Machine-learning estimates, not calculations

Q: What does surrogate r²SCAN+rVV10 give for P63/mmc Pt2Si3(0001) on I4/mcm TlInSe2(211) (remark: this method failed a lab check: work of separation)?
A: The ideal work of separation is 1 J m-2.

Q: What does surrogate r²SCAN+rVV10 give for Pnnm FeP2(001) on Cmcm SnSe(111)?
A: The ideal work of separation is 1.3 J m-2.

Q: What does surrogate r²SCAN+rVV10 give for cubic YPd3 (110) deposited on rhombohedral BiFeO3 (11-20) (remark: this method failed a lab check: work of separation)?
A: The ideal work of separation is 3.2 J m-2.

Task: estimate the surrogate r²SCAN+rVV10 result for orthorhombic V6Si5 (010) deposited on SiO2 (001) [P41212] (remark: this method failed a lab check: work of separation).
Answer: ideal work of separation 2.3 J m-2

Q: What does surrogate r²SCAN+rVV10 give for hexagonal Ti5Si3 (10-10) deposited on tetragonal Ti3Ge (110)?
A: The ideal work of separation is 3.8 J m-2.

Task: estimate the surrogate r²SCAN+rVV10 result for AlB2-type ThNi2 (10-11) deposited on tetragonal Zr5Te4 (110).
Answer: ideal work of separation 1.7 J m-2

Q: What does surrogate r²SCAN+rVV10 give for cubic BaO (100) deposited on triclinic CaGe2O5 (10-1)?
A: The ideal work of separation is 0.9 J m-2.

Task: estimate the surrogate r²SCAN+rVV10 result for tetragonal Mo2B (211) deposited on fcc Ag (100).
Answer: ideal work of separation 2.6 J m-2

Task: estimate the surrogate r²SCAN+rVV10 result for P6/mmm YSi2(10-11) on P-3m1 SrMg2As2(0001) (remark: this method failed a lab check: work of separation).
Answer: ideal work of separation 0.9 J m-2

Q: What does surrogate r²SCAN+rVV10 give for orthorhombic Zr3AlN (001) deposited on orthorhombic NiSi (111)?
A: The ideal work of separation is 4.5 J m-2.

Task: estimate the surrogate r²SCAN+rVV10 result for tetragonal Si3Ge (110) [diamond structure (100)] deposited on orthorhombic Sr2Nb2O7 (010).
Answer: ideal work of separation 0.8 J m-2

Q: What does surrogate r²SCAN+rVV10 give for hexagonal Ta2AlC (0001) deposited on bcc Na (110)?
A: The ideal work of separation is 1.7 J m-2.

Task: estimate the surrogate r²SCAN+rVV10 result for B2 TiTc (110) deposited on zircon-type HfSiO4 (100) (remark: this method failed a lab check: work of separation).
Answer: ideal work of separation 1.4 J m-2

Task: estimate the surrogate r²SCAN+rVV10 result for cubic ThN (100) deposited on cubic Fe3O4 (100).
Answer: ideal work of separation 2.9 J m-2

Q: What does surrogate r²SCAN+rVV10 give for cubic TiW (110) [bcc (110)] deposited on cubic ErNiSb (110) (remark: this method failed a lab check: work of separation)?
A: The ideal work of separation is 3.5 J m-2.

Task: estimate the surrogate r²SCAN+rVV10 result for Fd-3m C(110) on R-3m BaGeF6(01-12).
Answer: ideal work of separation 0.8 J m-2

Task: estimate the surrogate r²SCAN+rVV10 result for cubic SrS (100) deposited on trigonal BeF2 (01-11).
Answer: ideal work of separation 0.9 J m-2

Task: estimate the surrogate r²SCAN+rVV10 result for β-Mo2N (100) deposited on wurtz-stannite Cu2HgSiSe4 (010) (remark: this method failed a lab check: work of separation).
Answer: ideal work of separation 1.5 J m-2

Q: What does surrogate r²SCAN+rVV10 give for tetragonal Bi2O2Te (103) deposited on tetragonal LaOF (100)?
A: The ideal work of separation is 0.7 J m-2.

Task: estimate the surrogate r²SCAN+rVV10 result for orthorhombic LaYO3 (110) deposited on columbite MgNb2O6 (100).
Answer: ideal work of separation 1.6 J m-2

Q: What does surrogate r²SCAN+rVV10 give for an Al (001)/HfGeO4 (001) stack (remark: this method failed a lab check: a work of adhesion's change between two substrates)?
A: The ideal work of separation is 1.5 J m-2.

Task: estimate the surrogate r²SCAN+rVV10 result for hexagonal Co (10-11) deposited on hexagonal Pd2Si (10-10).
Answer: ideal work of separation 3.6 J m-2

Q: What does surrogate r²SCAN+rVV10 give for cubic TiNiSn (110) deposited on monoclinic Cu2SiS3 (010)?
A: The ideal work of separation is 2 J m-2.

Task: estimate the surrogate r²SCAN+rVV10 result for cubic La (100) deposited on orthorhombic LaCrO3 (001) (remark: this method failed a lab check: work of separation).
Answer: ideal work of separation 2.6 J m-2